Estimates for ideal, clean interfaces

## AcH$_{2}$(111) (Fm-3m) on a Sr$_{2}$PdO$_{3}$(001) (Immm) substrate
ML-estimated r2SCAN+rVV10 results
remark: this method failed a lab check: work of separation
W$_{sep}$: 1 J/m²

## Pm-3m YMg(110) on I-42d CuGaTe2(110)
ML-estimated r2SCAN+rVV10 results
remark: this method failed a lab check: work of separation
W$_{sep}$: 1.8 J/m²